crystal, functional, remark, work of separation [J/m²]
trigonal NiTe2 (0001)/tetragonal TeO2 (110), ML-r2SCAN+rVV10, this method failed a lab check, 0.26
Cmcm NbB(010) on R-3m CuInO2(01-12), ML-r2SCAN+rVV10, this method failed a lab check, 3.00
hexagonal Co (10-10)/trigonal SiO2 (10-10), ML-r2SCAN+rVV10, this method failed a lab check, 2.54
c-BN (110)/CdGa9N (10-11) (R-3m), ML-r2SCAN+rVV10, this method failed a lab check, 0.81